Estimated by a model fitted to DFT

indium gallium zinc oxide InGaZnO₄ (No. 10), Cd_{Zn}-Mg_{Zn} associate, alloy with ordered site occupancy | estimated DFT-HSE06 (remark: shallow levels aren't counted) | (+/0) thermodynamic transition level below the conduction band edge 2.77 eV
alpha-quartz GeO2 (P3121), F on O's site next to interstitial vanadium (V, which isn't a vacancy) | ML-predicted DFT-HSE06 (remark: shallow levels aren't counted) | (2+/+) thermodynamic transition level below the conduction band edge 2.98 eV
BN (No. 216), Mo_{B}-V_{B} associate | estimated DFT-HSE06 (remark: shallow levels aren't counted) | (+/0) thermodynamic transition level below the conduction band edge 4.17 eV
HfZrO4 (Pc), La on Hf's site next to P on Hf's site, an ordered alloy | ML-estimated DFT-HSE06 (remark: shallow levels aren't counted) | (2+/+) thermodynamic transition level below the conduction band edge 5.03 eV